ML estimates (not simulated directly).

When CeMgTm4Nb6O24 (P-1) is calculated with ML-r2SCAN, the volume is 12.3 Å^3/atom.
When K2ZrSeO2 (Cmcm) is calculated with ML-r2SCAN+rVV10, the cohesive energy with SOC is 5.09 eV/atom.
We ran ML-r2SCAN shifted to the HSE06 gap on Be2Ge2As3P (C2) and found that its n∞ is 3.21.
We ran ML-r2SCAN on Th2N2Se (I4/mmm) and found that its hole polaron stabilization energy is 73 meV.
When Ag2Cr6V14Sc6Ba9O35 (P1) is calculated with ML-r2SCAN, the lowest Drude plasma frequency is 0.08 eV.
When Ga6Cu3Ni15Ge4Pt2 (Amm2) is calculated with ML-r2SCAN, the DOS at the Fermi level is 0.389 per eV per atom.
We ran ML-r2SCAN on ordered Pr3Mg0.875Zn0.125 (P4/mmm) (remark: 4f moments left out) and found that its magnetization M is 0.001 μB per atom.
We ran ML-r2SCAN on the manganese silicide Mn3Si5 (R-3m) and found that its density is 5.32 g/cm3.
We ran ML-r2SCAN with HSE06 band edges on Si(001) contacted by ScZn12, with interfacial Pt (remark: this method failed a lab check) and found that its hole barrier height is 0.71 eV.
We ran ML-r2SCAN+U on Fe3Mn2Y3La2Cl25 (C2/c) and found that its bulk modulus is 27 GPa.
We ran ML-r2SCAN on the zirconium molybdenum tungsten nitride Zr2Mo9W3N19 (P-31m) and found that its phonon contribution to the Helmholtz free energy (T = 50 K) is 78.9 meV per atom.
When C10H5ClF2N2OS (P-1) is calculated with ML-r2SCAN with spin–orbit coupling, the spin-splitting parameter α of the conduction band is 0.0000 eV Å.
We ran ML-r2SCAN on the zirconium zinc phosphide Zr5Zn3P (P6_3/mcm) and found that its spectral reflectance R(λ) at 550 nm is 52.5 %.
When PdIn2Mg17HfC (P-6m2) is calculated with ML-r2SCAN, the volume is 20.5 Å^3/atom.
When the scandium zirconium iridium phosphide ScZrIr2P4 (Amm2) is calculated with ML-r2SCAN, the shear wave velocity is 2.94 km/s.
We ran ML-r2SCAN on Pd8InCu2 intermetallic (C2/m) and found that its optical absorption per unit volume of a small spherical particle in water between 400 and 700 nm is 18.2 μm²/μm³.